Neural-network predictions.

Within ML-r2SCAN+rVV10, monolayer SnO on Co(10-10) is found to have a unrelaxed work of separation of 1.62 J/m².
the CoSi<sub>2</sub>(111)–BiOI monolayer interface was studied in ML-r2SCAN+rVV10, where its unrelaxed work of separation equals 0.28 J/m².
Within ML-r2SCAN+rVV10, the In(001)–SnS monolayer interface is found to have a unrelaxed work of separation of 0.47 J/m².
Within ML-r2SCAN+rVV10, monolayer GeSe on graphite is found to have a unrelaxed work of separation of 0.37 J/m².
Within ML-r2SCAN+rVV10, the ZrTe<sub>2</sub>–Bi<sub>2</sub>Te<sub>3</sub> monolayer interface is found to have a unrelaxed work of separation of 0.25 J/m².
Within ML-r2SCAN+rVV10, the Pb(110)–SnSe<sub>2</sub> monolayer interface is found to have a unrelaxed work of separation of 0.70 J/m².
the NiAl(110)–WS<sub>2</sub> monolayer interface was studied in ML-r2SCAN+rVV10, where its unrelaxed work of separation equals 0.58 J/m².
Within ML-r2SCAN+rVV10, the VS<sub>2</sub>–SnSe<sub>2</sub> monolayer interface is found to have a unrelaxed work of separation of 0.26 J/m².
the Bi(01-12)–Sb<sub>2</sub>Te<sub>3</sub> monolayer interface was studied in ML-r2SCAN+rVV10, where its unrelaxed work of separation equals 0.36 J/m².
the Os(0001)–PtSe<sub>2</sub> monolayer interface was studied in ML-r2SCAN+rVV10, where its unrelaxed work of separation equals 1.75 J/m².
Within ML-r2SCAN+rVV10, monolayer PtSe2 on Au(111) is found to have a unrelaxed work of separation of 0.80 J/m².
Within ML-r2SCAN+rVV10, the Co(10-10)–GeSe monolayer interface is found to have a unrelaxed work of separation of 3.07 J/m².
monolayer BiOBr on RhTe2 was studied in ML-r2SCAN+rVV10, where its unrelaxed work of separation equals 0.23 J/m².
Within ML-r2SCAN+rVV10, monolayer PtTe2 on Pt(100) is found to have a unrelaxed work of separation of 2.09 J/m².
the Tl(0001)–MoSSe monolayer (S side down) interface was studied in ML-r2SCAN+rVV10, where its unrelaxed work of separation equals 0.53 J/m².
Within ML-r2SCAN+rVV10, the PdTe<sub>2</sub>–GaSe monolayer interface is found to have a unrelaxed work of separation of 0.25 J/m².
Within ML-r2SCAN+rVV10, the AuAl<sub>2</sub>(111)–phosphorene monolayer interface is found to have a unrelaxed work of separation of 1.03 J/m².
the TaN(100)–WSi<sub>2</sub>N<sub>4</sub> monolayer interface was studied in ML-r2SCAN+rVV10, where its unrelaxed work of separation equals 0.76 J/m².
Within ML-r2SCAN+rVV10, the Tl(10-10)–h-BN monolayer interface is found to have a unrelaxed work of separation of 0.26 J/m².
Within ML-r2SCAN+rVV10, monolayer MoSi2N4 on Hf(0001) is found to have a unrelaxed work of separation of 0.38 J/m².
Within ML-r2SCAN+rVV10, the Au(111)–PdSe<sub>2</sub> monolayer interface is found to have a unrelaxed work of separation of 0.83 J/m².
the HfTe<sub>2</sub>–WSSe monolayer (S side down) interface was studied in ML-r2SCAN+rVV10, where its unrelaxed work of separation equals 0.26 J/m².
the Mg(10-10)–MoSSe monolayer (Se side down) interface was studied in ML-r2SCAN+rVV10, where its unrelaxed work of separation equals 0.53 J/m².
Within ML-r2SCAN+rVV10, the Au(111)–ZrSe<sub>2</sub> monolayer interface is found to have a unrelaxed work of separation of 0.65 J/m².